Surrogate-model predictions

compound; functional; remark; interfacial work of separation [J/m2]
I4/mmm In(001) on Fd-3m TiW(111) [bcc (111)]; ML-estimated r2SCAN+rVV10; -; 2.8
Ba(110)/ζ-Fe2N-type W2C(111) interface; ML-estimated r2SCAN+rVV10; this method has passed no lab check, and failed one on pairs that react; 2
Al(001)/GeO2(100) (rutile type) interface; ML-estimated r2SCAN+rVV10; this method failed a lab check: a work of adhesion's change between two substrates; 1.9
film of NbB2(10-11) (P6/mmm) on ScSi(111) (Cmcm); ML-estimated r2SCAN+rVV10; -; 2.8
film of NaHoS2(0001) (R-3m) on CrGeTe3(0001) (R-3); ML-estimated r2SCAN+rVV10; -; 0.3
film of LaN(100) (Fm-3m) on MoS2(0001) (R3m); ML-estimated r2SCAN+rVV10; -; 0.7
film of TiS3(001) (P2_1/m) on ZrSiO4(110) (I4_1/amd); ML-estimated r2SCAN+rVV10; -; 0.2
film of V3Sb(100) (Pm-3n) on CoSi2(110) (Fm-3m); ML-estimated r2SCAN+rVV10; -; 3.6
film of BaMoO3(100) (Pm-3m) on ScPt(110) (Pm-3m); ML-estimated r2SCAN+rVV10; -; 2.1
film of BaTe2(112) (I4/mcm) on ScAlN2(010) (Pmc2_1) [wurtzite (10-10)]; ML-estimated r2SCAN+rVV10; -; 1
film of YGe3(001) (Cmcm) on CuAl(001) (C2/m); ML-estimated r2SCAN+rVV10; -; 2.1
film of HgIn(10-14) (R-3m) on Sb(0001) (R-3m); ML-estimated r2SCAN+rVV10; -; 0.6
film of YSi2(10-10) (P6/mmm) on Ni3S2(01-12) (R32); ML-estimated r2SCAN+rVV10; -; 2.6
film of Cu3Sn(100) (Pmmn) on Zr(0001) (P6_3/mmc); ML-estimated r2SCAN+rVV10; -; 3.3
Fm-3m SrF2(110) on P-1 Ca2V2O7(001); ML-estimated r2SCAN+rVV10; -; 0.7
R-3c LaCuO3(11-20) on P63/mmc Mg(0001); ML-estimated r2SCAN+rVV10; -; 5.6
film of PbTiO3(100) (P4mm) on MgF2(101) (P4_2/mnm); ML-estimated r2SCAN+rVV10; -; 0.9
Pm-3n V3Sn(110) on Pa-3 MgTe2(100); ML-estimated r2SCAN+rVV10; this method failed a lab check: work of separation; 3.1
film of AuI(001) (P4_2/ncm) on OsSb2(110) (Pnnm); ML-estimated r2SCAN+rVV10; -; 0.3
film of Au(100) (Fm-3m) on ScNi2(100) (Fd-3m); ML-estimated r2SCAN+rVV10; -; 3.7
film of Ta2B(001) (I4/mcm) on Sr(10-11) (P6_3/mmc); ML-estimated r2SCAN+rVV10; -; 2.1
P-6m2 NbN(10-10) on Fd-3m PrMg2(110); ML-estimated r2SCAN+rVV10; -; 2.7
film of TaMoN(001) (P4/nmm) on TaON(100) (P2_1/c); ML-estimated r2SCAN+rVV10; this method failed a lab check: work of separation; 1.6
film of LiTl(110) (Pm-3m) on BiGaO3(100) (Pcca); ML-estimated r2SCAN+rVV10; this method failed a lab check: work of separation; 1.4